Estimates for ideal, clean interfaces

When a cubic ThP(100)/cubic Co3O4(100) junction is calculated with ML-predicted r2SCAN+rVV10 (remark: this method failed a lab check: work of separation), the work of separation per unit area is 4.6 J/m². We ran ML-predicted r2SCAN+rVV10 on a tetragonal MnPt(110)/trigonal AgScSe2(10-14) junction (remark: this method failed a lab check: work of separation) and found that its work of separation per unit area is 1.6 J/m². When a cubic GaSb(111)A/hexagonal CdSe(0001)B junction is calculated with ML-predicted r2SCAN+rVV10, the work of separation per unit area is 1.4 J/m². When P21212 Pd7Se4(100) on P21/c HfO2(10-1) is calculated with ML-predicted r2SCAN+rVV10 (remark: this method failed a lab check: work of separation), the work of separation per unit area is 1.1 J/m². We ran ML-predicted r2SCAN+rVV10 on P63/mmc PtSb(10-10) on Fm-3m Rh2P(100) and found that its work of separation per unit area is 2.7 J/m². When a cubic Al(111)/hexagonal Pt2Ge(11-21) junction is calculated with ML-predicted r2SCAN+rVV10, the work of separation per unit area is 3.3 J/m². We ran ML-predicted r2SCAN+rVV10 on an orthorhombic CrB4(100)/monoclinic Ca3WO6(001) junction (remark: this method failed a lab check: work of separation) and found that its work of separation per unit area is 2.6 J/m². We ran ML-predicted r2SCAN+rVV10 on a cubic Sc3InN(100)/cubic Ti2C(111) junction and found that its work of separation per unit area is 3.2 J/m².